Machine-learning estimates for materials that may not exist (not calculations).

an ML model of a dielectric-dependent hybrid with spin–orbit coupling predicts that the PbZr0.25Sn0.75O3/BaHf0.75Sn0.25O3 interface, coherently strained to (001)-oriented SrTiO3 (remark: this method failed a lab check) has a conduction band offset ΔE_c (positive if lower in PbZr0.25Sn0.75O3) of 1.98 eV.
an ML model of a dielectric-dependent hybrid with spin–orbit coupling gives the β-AlGaO3/β-(In0.25Ga0.75)2O3 interface, coherently strained to (001)-oriented β-Sc0.5Ga1.5O3 (remark: this method failed a lab check) a conduction band offset ΔE_c (positive if lower in β-AlGaO3) of -1.31 eV.
an ML model of a dielectric-dependent hybrid with spin–orbit coupling gives the β-(Al0.375Ga0.625)2O3/β-Al0.25In0.25Ga1.5O3 interface, coherently strained to (−201)-oriented β-Al0.75In0.5Ga0.75O3 (remark: this method failed a lab check) a conduction band offset ΔE_c (positive if lower in β-Al0.75Ga1.25O3) of -0.39 eV.
an ML model of a dielectric-dependent hybrid with spin–orbit coupling gives the β-Al0.25In0.25Ga1.5O3/β-Al0.5In0.5GaO3 interface, coherently strained to (−201)-oriented β-Al0.25Ga1.75O3 (remark: this method failed a lab check) a conduction band offset ΔE_c (positive if lower in β-Al0.25In0.25Ga1.5O3) of -0.03 eV.
an ML model of a dielectric-dependent hybrid with spin–orbit coupling predicts that the SrSnO3/K0.5Na0.5SbO3 interface, coherently strained to (001)-oriented K0.5Ag0.5Ta0.75Sb0.25O3 (remark: this method failed a lab check) has a conduction band offset ΔE_c (positive if lower in SrSnO3) of -2.40 eV.
an ML model of a dielectric-dependent hybrid with spin–orbit coupling gives the β-Al1.25In0.25Ga0.5O3/β-(In0.125Ga0.875)2O3 interface, coherently strained to (001)-oriented β-Al0.5Ga1.5O3 (remark: this method failed a lab check) a conduction band offset ΔE_c (positive if lower in β-Al1.25In0.25Ga0.5O3) of -0.84 eV.
an ML model of a dielectric-dependent hybrid with spin–orbit coupling gives the β-AlIn0.25Ga0.75O3/β-Al0.5In0.5GaO3 interface, coherently strained to (−201)-oriented β-Ga2O3 (remark: this method failed a lab check) a conduction band offset ΔE_c (positive if lower in β-AlIn0.25Ga0.75O3) of -0.53 eV.
an ML model of a dielectric-dependent hybrid with spin–orbit coupling gives the SrHf0.75Ti0.25O3/KTaO3 interface, coherently strained to (001)-oriented LaInO3 (remark: this method failed a lab check) a conduction band offset ΔE_c (positive if lower in SrHf0.75Ti0.25O3) of -1.00 eV.
an ML model of a dielectric-dependent hybrid with spin–orbit coupling gives the La0.5Y0.5ScO3/SrHf0.75Sn0.25O3 interface, coherently strained to (001)-oriented K0.5Ag0.5NbO3 (remark: this method failed a lab check) a conduction band offset ΔE_c (positive if lower in La0.5Y0.5ScO3) of -0.17 eV.
an ML model of a dielectric-dependent hybrid with spin–orbit coupling gives the AgSbO3/Ba0.5Sr0.5TiO3 interface, coherently strained to (001)-oriented GdScO3 (remark: this method failed a lab check) a conduction band offset ΔE_c (positive if lower in AgSbO3) of 1.91 eV.
an ML model of a dielectric-dependent hybrid with spin–orbit coupling gives Sr0.5Pb0.5ZrO3/KTaO3 on PbSnO3(001) (remark: this method failed a lab check) a conduction band offset ΔE_c (positive if lower in Sr0.5Pb0.5ZrO3) of -1.47 eV.
an ML model of a dielectric-dependent hybrid with spin–orbit coupling gives the Sr0.5Ca0.5HfO3/PbTiO3 interface, coherently strained to (001)-oriented SrTiO3 (remark: this method failed a lab check) a conduction band offset ΔE_c (positive if lower in Sr0.5Ca0.5HfO3) of -2.57 eV.
an ML model of a dielectric-dependent hybrid with spin–orbit coupling predicts that the PbHfO3/La0.5Y0.5ScO3 interface, coherently strained to (001)-oriented NdGaO3 (remark: this method failed a lab check) has a conduction band offset ΔE_c (positive if lower in PbHfO3) of 2.40 eV.
an ML model of a dielectric-dependent hybrid with spin–orbit coupling gives the β-(Al0.25Ga0.75)2O3/β-Al1.25In0.25Ga0.5O3 interface, coherently strained to (001)-oriented β-Al0.75In0.25GaO3 (remark: this method failed a lab check) a conduction band offset ΔE_c (positive if lower in β-Al0.5Ga1.5O3) of 0.28 eV.
an ML model of a dielectric-dependent hybrid with spin–orbit coupling predicts that the BaSn0.5Ge0.5O3/NaTa0.5Sb0.5O3 interface, coherently strained to (001)-oriented BaTiO3 (remark: this method failed a lab check) has a conduction band offset ΔE_c (positive if lower in BaSn0.5Ge0.5O3) of 2.49 eV.
an ML model of a dielectric-dependent hybrid with spin–orbit coupling gives the β-AlGaO3/β-Ga2O3 interface, coherently strained to (−201)-oriented β-Al1.25In0.25Ga0.5O3 (remark: this method failed a lab check) a conduction band offset ΔE_c (positive if lower in β-AlGaO3) of -0.85 eV.
an ML model of a dielectric-dependent hybrid with spin–orbit coupling gives K0.5Ag0.5NbO3/SrTiO3 on SrTiO3(001) (remark: this method failed a lab check) a conduction band offset ΔE_c (positive if lower in K0.5Ag0.5NbO3) of 0.60 eV.
an ML model of a dielectric-dependent hybrid with spin–orbit coupling predicts that β-Al1.25In0.5Ga0.25O3/β-Al0.75Ga1.25O3 on β-Al0.75In0.25GaO3(010) (remark: this method failed a lab check) has a conduction band offset ΔE_c (positive if lower in β-Al1.25In0.5Ga0.25O3) of 0.38 eV.
an ML model of a dielectric-dependent hybrid with spin–orbit coupling predicts that KNbO3/PbZr0.25Ti0.75O3 on SrHf0.5Sn0.5O3(001) (remark: this method failed a lab check) has a conduction band offset ΔE_c (positive if lower in KNbO3) of 0.38 eV.
an ML model of a dielectric-dependent hybrid with spin–orbit coupling gives the YScO3/CaZr0.75Ti0.25O3 interface, coherently strained to (001)-oriented PbHfO3 (remark: this method failed a lab check) a conduction band offset ΔE_c (positive if lower in YScO3) of -1.83 eV.
an ML model of a dielectric-dependent hybrid with spin–orbit coupling predicts that the NaTaO3/KNbO3 interface, coherently strained to (001)-oriented La0.5Bi0.5AlO3 (remark: this method failed a lab check) has a conduction band offset ΔE_c (positive if lower in NaTaO3) of -1.18 eV.
an ML model of a dielectric-dependent hybrid with spin–orbit coupling predicts that the β-(Al0.375Ga0.625)2O3/β-Al0.5In0.5GaO3 interface, coherently strained to (001)-oriented β-Al0.5Ga1.5O3 (remark: this method failed a lab check) has a conduction band offset ΔE_c (positive if lower in β-Al0.75Ga1.25O3) of -0.74 eV.
an ML model of a dielectric-dependent hybrid with spin–orbit coupling gives the KNbO3/Ba0.5Sr0.5TiO3 interface, coherently strained to (001)-oriented NdGaO3 (remark: this method failed a lab check) a conduction band offset ΔE_c (positive if lower in KNbO3) of 0.67 eV.
an ML model of a dielectric-dependent hybrid with spin–orbit coupling predicts that the β-Al1.25In0.25Ga0.5O3/β-(Al0.25Ga0.75)2O3 interface, coherently strained to (010)-oriented β-AlGaO3 (remark: this method failed a lab check) has a conduction band offset ΔE_c (positive if lower in β-Al1.25In0.25Ga0.5O3) of -0.22 eV.
an ML model of a dielectric-dependent hybrid with spin–orbit coupling gives the NaSbO3/Ba0.5Ca0.5SnO3 interface, coherently strained to (001)-oriented SrTiO3 (remark: this method failed a lab check) a conduction band offset ΔE_c (positive if lower in NaSbO3) of 1.28 eV.
an ML model of a dielectric-dependent hybrid with spin–orbit coupling gives the K0.5Ag0.5NbO3/LaSc0.5Y0.5O3 interface, coherently strained to (001)-oriented KNbO3 (remark: this method failed a lab check) a conduction band offset ΔE_c (positive if lower in K0.5Ag0.5NbO3) of 3.51 eV.
an ML model of a dielectric-dependent hybrid with spin–orbit coupling gives β-Al1.25In0.25Ga0.5O3/β-Al0.75In0.25GaO3 on β-Al0.5Ga1.5O3(001) (remark: this method failed a lab check) a conduction band offset ΔE_c (positive if lower in β-Al1.25In0.25Ga0.5O3) of -0.23 eV.
an ML model of a dielectric-dependent hybrid with spin–orbit coupling predicts that the β-Al1.25In0.25Ga0.5O3/β-(Al0.125Ga0.875)2O3 interface, coherently strained to (001)-oriented β-Ga2O3 (remark: this method failed a lab check) has a conduction band offset ΔE_c (positive if lower in β-Al1.25In0.25Ga0.5O3) of -0.46 eV.
an ML model of a dielectric-dependent hybrid with spin–orbit coupling gives the PbSnO3/LaScO3 interface, coherently strained to (001)-oriented SrTiO3 (remark: this method failed a lab check) a conduction band offset ΔE_c (positive if lower in PbSnO3) of 2.56 eV.
an ML model of a dielectric-dependent hybrid with spin–orbit coupling predicts that the Ba0.5Sr0.5TiO3/BiScO3 interface, coherently strained to (001)-oriented K0.5Ag0.5Ta0.75Sb0.25O3 (remark: this method failed a lab check) has a conduction band offset ΔE_c (positive if lower in Ba0.5Sr0.5TiO3) of 0.93 eV.
an ML model of a dielectric-dependent hybrid with spin–orbit coupling predicts that the β-Al1.25In0.25Ga0.5O3/β-(In0.125Ga0.875)2O3 interface, coherently strained to (010)-oriented β-AlGaO3 (remark: this method failed a lab check) has a conduction band offset ΔE_c (positive if lower in β-Al1.25In0.25Ga0.5O3) of -1.03 eV.
an ML model of a dielectric-dependent hybrid with spin–orbit coupling gives the AgTa0.75Nb0.25O3/PbHf0.5Ti0.5O3 interface, coherently strained to (001)-oriented KTaO3 (remark: this method failed a lab check) a conduction band offset ΔE_c (positive if lower in AgTa0.75Nb0.25O3) of 0.59 eV.